# Approximate values from a learned model for materials that may not exist

Q: What does ML-r2SCAN with HSE06 band edges give for HfGa2 on InAlAs2(001) (remark: this method failed a lab check)?
A: The n-type barrier height is 0.50 eV.

Q: What does ML-r2SCAN+rVV10 give for SrCa2Br6 in C2/m?
A: The enthalpy of formation is -2.32 eV atom⁻¹.

Q: What does ML-r2SCAN with HSE06 band edges give for AlGaN2(10-10) with a Zr overlayer (remark: this method failed a lab check)?
A: The n-type barrier height is 1.55 eV.

Q: What does ML-r2SCAN+U give for ferric sulfide (Fe2S3) in Ia-3?
A: The orientation-averaged linear expansion coefficient α(300 K) is 12.8 ×10⁻⁶ K⁻¹.